Estimates, from a fitted model

ML-estimated ΔH_f [eV atom⁻¹]:
CoNb: -0.18
KHfN4: -0.58
PAu: -0.08
Rb2EuCl5: -2.36
TlCl3: -0.82
Ta0.9Ti0.1P0.83: -0.93
CoPd5 (Cmmm, No. 65): -0.03
Tb4PbSe4O10: -2.36
C3O: -0.16
CuBi2Se3Cl: -0.46
HfO18Sr6V4: -3.11
YbMn: -0.08
Ba2Na9Tb3Br22: -2.08
Fe2CF2: -1.25
EuAl: -0.41
Tm2Au: -0.72
O4W: -1.57
Au3BiSe4ICl21: -0.45
NdFe6Cu3NO16: -1.62
FeMgO2: -2.29
EuPt: -1.02
Ba2TbF7: -4.29
CsO3 (Imm2, No. 44): -0.68
GePdF6: -2.21